Throughout this document, values are a machine-learned model's estimates of what the named functional would produce, not calculations or measurements. Some random noise has been added.

With the surrogate HSE06 functional, the neutral complex binding energy for the 1NN complex of Zn substituting for Ga with a single H atom replacing Sb in GaSb works out to 1.2 eV.
System: one Na atom in an interstitial position and one Zn atom in place of a host Ga atom on neighbouring sites in zinc-blende GaSb (remark: all defects neutral); functional: surrogate HSE06; pairwise binding energy: 1.0 eV.
For Bi on the Zn sublattice and interstitial Pt on neighbouring sites in InGaZnO4, surrogate HSE06 gives the neutral binding energy (referenced to the two isolated neutral defects, positive if pairing is favoured) as 0.9 eV.
Next is one Zn atom in an interstitial position and a single Ge atom replacing Hf in adjacent positions in the HfSiO4 (I41/amd) lattice, where surrogate HSE06 puts the complex binding energy (sum of the two neutral formation energies minus that of the neutral pair) at 2.32 eV.
What does surrogate HSE06 give for the association energy (energy released on pairing, with all species neutral) of an extra O atom between lattice sites with one Li atom in an interstitial position as its nearest neighbour in polar orthorhombic HfO2? 2.8 eV.
Estimated pair dissociation energy (energy needed to split the neutral pair into isolated neutral defects) for a defect pair in BN (P63/mmc) with one F atom in an interstitial position next to an interstitial Ti atom (surrogate HSE06): 3.97 eV.
As for one Ag atom in place of a host W atom adjacent to a single Li adatom in monolayer WSe2, the neutral-state binding energy with surrogate HSE06 comes out at about 2.3 eV.
At the surrogate HSE06 level, the defect-pair binding energy for Nb at a site normally held by Si and the Bi_N substitutional defect side by side in β-Si3N4 (remark: all defects neutral) is 0.14 eV.
Next is the first-neighbour pair formed by Bi substituting for O and Si substituting for O in HfZrO4, where surrogate HSE06 puts the binding energy (drop in energy from two distant neutral defects to one neutral pair) at about 0.2 eV.
Note on interstitial S and P substituting for O in adjacent positions in the hafnon, HfSiO4 lattice: neutral-pair binding energy (positive when the pair is more stable than its separate neutral parts) with surrogate HSE06 is 2.94 eV.
Here the pair binding energy (energy of the isolated neutral defects minus that of the neutral pair) for Se on the O sublattice next to the O vacancy in TiO2 (I41/amd) is given by surrogate HSE06 as about 0.7 eV.
The surrogate HSE06 data give the binding energy (drop in energy from two distant neutral defects to one neutral pair) for Al occupying one In site paired with a vacancy left by a missing Zn atom at nearest-neighbour distance in InGaZnO4 (P2/m) as 0.6 eV.
At the surrogate HSE06 level, the pair binding strength (energy by which the neutral pair lies below its separate neutral constituents) for a defect pair in Hf0.5Zr0.5O2 in hafnia's polar orthorhombic form, with Hf and Zr in alternate (001) planes with N substituting for O next to a single Mn interstitial is 4.2 eV.
Surrogate HSE06 pair dissociation energy (energy needed to split the neutral pair into isolated neutral defects) for an interstitial C atom next to a single N interstitial in zinc-blende GaP: about 2.4 eV.
